At the ML-r2SCAN+rVV10 level, C4H10Cl2NOP (space group P21/c) shows an average electron effective mass of 4 m0.

According to ML-r²SCAN, Na6Ga2BP5 (space group P-1, triclinic) (temperature: 300) has a mean κ_lat at 300 K with no phonon–isotope scattering (r2SCAN phonon BTE) of 1.0 W/m·K.